Machine-learning estimates, not calculations

crystal  symmetry  case  functional  remark  result
zinc-blende SiGe  F-43m  Au on Si's site next to P on Si's site, an ordered alloy  ML-estimated HSE  -  pair binding energy (energy cost of separating the pair) for Au(Si) (q = -1) + P(Si) (q = +1) ⇌ (Au(Si)-P(Si)) (q = 0) 0.44 eV
HfZrO4  Pc  V(Zr)-Ge(Hf), ordered alloy phase  estimated HSE  -  pair binding energy (energy cost of separating the pair) for Ge(Hf) (q = 0) + V(Zr) (q = -4) ⇌ (Ge(Hf)-V(Zr)) (q = -4) 0.69 eV
WSe2  P63/mmc  P diffusing interstitially, bulk 2H, singly negative  ML-r²SCAN  -  migration barrier 1.21 eV
4H-SiC  -  Cr(C)-Cl(Si)  ML-estimated HSE  shallow levels aren't counted  (0/-1) level relative to the valence band maximum 2.32 eV
wurtzite AlN  P63mc  Mn on Al's site next to a vacancy of Al  ML-estimated HSE  -  pair binding energy (energy cost of separating the pair) for Mn(Al) (q = -1) + V(Al) (q = -2) ⇌ (Mn(Al)-V(Al)) (q = -3) -0.01 eV
tetragonal SrTiO3  -  W(Ti)-As(O)  ML-predicted HSE  shallow levels aren't counted  (+7/+5) level relative to the valence band maximum 1.31 eV
bixbyite In2O3  -  N(i)-Y(In)  estimated HSE  -  pair binding energy (energy cost of separating the pair) for EF at the CBM 0.36 eV
BN  F-43m  Si on B's site next to Sn on B's site  ML-predicted HSE  -  pair binding energy (energy cost of separating the pair) for EF at midgap -0.95 eV